Within ML-r²SCAN+rVV10 with HSE06 band edges, cubic ZnS(111)A/cubic C(100) is found to have a VBO (film relative to the substrate) of -0.66 eV.

Within ML-r²SCAN+rVV10, Al(111)/ML PtSe$_{2}$ is found to have an unrelaxed work of adhesion of 0.68 J/m^2.

Within ML-DFT-r2SCAN, the silver–hafnium anti-site defect pair in tetragonal HfAgSn$_{2}$ in No. 119 (charge: 0) is found to have an E$_{f}$ (close antisite pair) of 1.27 eV.

Ag(111)/MoB$_{2}$(10$\bar{1}$4) (rhombohedral MoB$_{2}$ structure) was studied in ML-r²SCAN+rVV10 (remark: this method failed a lab check), where its separation work equals 2.33 J/m^2.

triclinic SnNbSe$_{4}$ in No. 2 was studied in ML-DFT-HSE06, where its estimated energy gap equals 0.00 eV.

Within ML-r²SCAN+rVV10, hexagonal Nb$_{2}$Se in No. 194 is found to have an estimated energy gap of 0.00 eV.

Within ML-DFT-r2SCAN, orthorhombic perovskite SrUO$_{3}$ is found to have an ε$_{∞}$ of 4.86.

amorphous tin magnesium yttrium oxide (Sn$_{0.66}$Mg$_{0.28}$Y$_{0.06}$O$_{1.69}$) was studied in ML-DFT-r2SCAN (remark: a learned potential made the glass), where its form. energy equals -2.22 eV per atom.